Output of a DFT surrogate for possibly hypothetical materials.

Calculations on Sc (0001) bonded to S-terminated Ti2SC (0001) (211 MAX type) with ML-r2SCAN+rVV10 (remark: this method failed a lab check) yield an interfacial cleavage energy of 3.73 J/m^2.
With ML-r2SCAN+rVV10 with HSE06 band edges, we obtain for monolayer PtTe2 on As(0001) (remark: this method failed a lab check) an n-type Schottky barrier of 0.44 eV.